Machine-learning estimates for real and hypothetical materials (not calculations).

compound	space group	case	theory	E_vac − E_F [eV]
Nb4RuP	P4/nbm	(001) surface	ML-r2SCAN meta-GGA	4.39
Rh2SnBi	P-6m2	(11-21) surface	ML-r2SCAN meta-GGA	4.42
Mo4N3 (100) surface	I4/mmm, No. 139	-	ML-r2SCAN meta-GGA	3.76
BePd2Ti (100) surface	Fm-3m, No. 225	-	ML-r2SCAN meta-GGA	4.47